Approximate values: calculated results with some random noise added.

The approximate DFT (r2SCAN) number for the energy of the lowest-lying structure found with net charge +1 and pair distance 4.37 Å, referenced to the closest pair of S on N's site next to Sc on Al's site in wurtzite AlN (P63mc) is 0.2 eV.
[approximate DFT (r2SCAN)] The energy of the lowest-lying structure found with net charge +3 and pair distance 4.54 Å, referenced to the closest pair for C on Ga's site next to F on N's site in wurtzite GaN (P63mc) is 1.69 eV.
If you need the energy of the lowest-lying structure found with net charge +1 and pair distance 4.37 Å, referenced to the closest pair for an O–Ga defect pair (O_N–Ga_Al) in Al1 N1, approximate DFT (r2SCAN) gives -0.22 eV.
Question: For an Y–C defect pair (Y_Zr–C_O) in baddeleyite (ZrO₂), what is the energy of the lowest-lying structure found with net charge -3 and pair distance 4.63 Å, referenced to the closest pair in approximate DFT (r2SCAN)? Answer: -0.43 eV.
We consider a Sn–P defect pair (Sn_In–P_In) in In1 P1, for which the approximate DFT (r2SCAN) energy of the lowest-lying structure found with net charge +3 and pair distance 5.91 Å, referenced to the closest pair is -0.15 eV.
